## Ca2Ge (Pnma), Ca_i
ML-r2SCAN with HSE06 band edges results
remark: further charges may be stable
transition level above valence band (+1/0): 0.69 eV